Machine-learning estimates, not calculations

* SiGe, ordered as zinc blende (the real alloy is random), Cd in place of one Si atom paired with interstitial O: ML-estimated HSE06 binding energy when E_F lies at the conduction band's bottom -0.01 eV
* HfSiO4 in I41/amd, Mo replacing a Hf atom paired with substitutional N on the O sublattice: surrogate HSE06 complex binding energy, Mo_Hf(-2) + N_O(-1) → Mo_Hf–N_O(-3) -0.46 eV
* bixbyite Y2O3, N on O's site next to interstitial N: ML-predicted HSE06 equilibrium binding energy at mid-gap 1.35 eV
* BN in P63/mmc, migration of interstitial I, hexagonal, charge +1: surrogate HSE06 migration barrier 0.26 eV
* wurtzite GaN in P63mc, Ni_Ga-Be_i complex: estimated HSE06 binding energy evaluated at the valence band's top 0.4 eV
* LaAlO3 in R-3c, As migration by the interstitial mechanism, rhombohedral, charge -1: surrogate HSE06 kinetic barrier to long-range diffusion 0.98 eV
* monoclinic HfO2, nearest-neighbour configuration of Nb on the Hf sublattice and In on the Hf sublattice: surrogate HSE06 binding energy evaluated at the conduction band's bottom -0.16 eV
* 4H-SiC, B on Si's site next to interstitial Ni: surrogate HSE06 (remark: shallow levels aren't counted) transition level above valence band (+1/0) 0.69 eV